Machine-learning estimates, not calculations

P63/mmc Ti2GaC(10-10) on Fd-3m ZrMo2(110)
functional: estimated r2SCAN+rVV10
work per unit area to separate the interface into two free surfaces: 3.4 J/m²

Ti-terminated Ti5Si3(10−11) with a Pt(111) overlayer
functional: estimated r2SCAN+rVV10
remark: this method has passed no lab check, and failed one on pairs that react
reversible work per unit area to separate the interface into two free surfaces: 5.4 J/m²

Ca(111) [Fm-3m] with a Gd2BiO2(101) [I4/mmm] overlayer
functional: estimated r2SCAN+rVV10
work per unit area to separate the interface into two free surfaces: 1.8 J/m²

Ta2C(0001) [P-3m1] with a BaAg2(011) [Imma] overlayer
functional: estimated r2SCAN+rVV10
work per unit area to separate the interface into two free surfaces: 2 J/m²

TlBr(110) [Pm-3m] with a NdOCl(001) [P4/nmm] overlayer
functional: estimated r2SCAN+rVV10
work per unit area to separate the interface into two free surfaces: 0.3 J/m²

C2/m NbSb2(10-1) on Fm-3m Cs2SnCl6(111)
functional: estimated r2SCAN+rVV10
remark: this method failed a lab check: work of separation
work per unit area to separate the interface into two free surfaces: 0.2 J/m²

YZn(110) [Pm-3m] with a Nb3Se4(10-10) [P6_3/m] overlayer
functional: estimated r2SCAN+rVV10
work per unit area to separate the interface into two free surfaces: 2 J/m²

P63/mmc Hf2S(0001) on Im-3m Nb(111)
functional: estimated r2SCAN+rVV10
work per unit area to separate the interface into two free surfaces: 3.7 J/m²

NdS(100) [Fm-3m] with a MoSi2(001) [I4/mmm] overlayer
functional: estimated r2SCAN+rVV10
work per unit area to separate the interface into two free surfaces: 1.7 J/m²

LiF(100) [Fm-3m] with a TiAl(101) [P4/mmm] overlayer
functional: estimated r2SCAN+rVV10
remark: this method failed a lab check: work of separation
work per unit area to separate the interface into two free surfaces: 0.6 J/m²

R-3m CuAlO2(01-12) on P-3m1 Ba3MgNb2O9(10-12)
functional: estimated r2SCAN+rVV10
work per unit area to separate the interface into two free surfaces: 1.3 J/m²

GaF3(10-14) [R-3c] with a La2O3(0001) [P-3m1] overlayer
functional: estimated r2SCAN+rVV10
work per unit area to separate the interface into two free surfaces: 1.9 J/m²